Predictions of a model fitted to DFT for materials that may not exist (not simulated directly).

ML-r2SCAN run on Si5O2N2 in P21, #4 finished: effective hole mass along the crystallographic c axis = 1.16 mₑ
ML-r2SCAN run on AgMgBO3 in C2/c finished: K = 110 GPa